Surrogate-model predictions.

Crystal, Symmetry, Case, Theory, Remark, Result
Fe4Ni, I4/m, (101) surface, an ML model of the study of adsorption in HSE06+D4 (starting from r2SCAN's structures), -, energy change on hydrogen adsorption using the HSE06 hybrid functional with Grimme's D4 dispersion -0.8 eV
Lu4PdSe3, Pm-3m, -, ML-r2SCAN+rVV10, -, bulk modulus K 89 GPa
PrCu2Ge2, No. 139, -, ML-hybrid DFT (HSE06), 4f levels left out, predicted electronic band gap 0.0 eV
La2Mg4O9, No. 165, Mg vacancy, ML-hybrid DFT (HSE06), further charges may be stable, transition level ε(1+/0) measured from the VBM 0.9 eV